# Machine-learning estimates for known or invented materials (not simulated directly)

According to ML-r2SCAN+U and HSE06, TlFeO(CO3) (P21212) has a max. longitudinal piezo coefficient e of 0.07 C/m².
At the ML-HSE06 level, Ag2Sn2Te5Pb2O20 (C2) shows a predicted direct gap Eg^dir of 2.91 eV.
According to ML-r²SCAN, Na2Ta4O11 (Cc) has a max. longitudinal piezo coefficient e of 3.40 C/m².
According to ML-r2SCAN + SOC, Li2MgPdO4 (P2/m) has a spin-splitting coefficient αVB of 0.0000 eV Å.